hexagonal barium gold boride (BaAu4B) (P6/mmm) / ML-r²SCAN / plasma frequency 4.80 eV
tetragonal intermetallic TiFe9Al2 (P4/mmm) / ML-r²SCAN / plasma frequency 3.42 eV
tetragonal Ca2In6Cu4Si3Ni8 (I4/mmm) / ML-r²SCAN / plasma frequency 4.16 eV
cubic Li4Mg4CuBi4Pt3 (F-43m) / ML-r²SCAN / plasma frequency 4.79 eV
orthorhombic intermetallic Ti4Ru5Sn (Pban) / ML-r²SCAN / plasma frequency 2.50 eV
Au2PdGe (P4/mmm) / ML-r²SCAN / plasma frequency 5.99 eV
tetragonal intermetallic Pr4Zn5In15Ga12 (I-4m2) / ML-r²SCAN / plasma frequency 3.45 eV
tetragonal BaPt2SbSe (P4/nmm) / ML-r²SCAN / plasma frequency 3.76 eV
SrLaIn2GaPt3Au2 (P-4m2) / ML-r²SCAN / plasma frequency 4.48 eV
tetragonal intermetallic TaNbNiIr (P4mm) / ML-r²SCAN / plasma frequency 5.19 eV
tetragonal scandium iron aluminum silicide (Sc2FeAl4Si2) (I4/mmm) / ML-r²SCAN / plasma frequency 2.60 eV
orthorhombic rhodium platinum germanide (Rh3Pt2Ge2) (Ibam) / ML-r²SCAN / plasma frequency 3.31 eV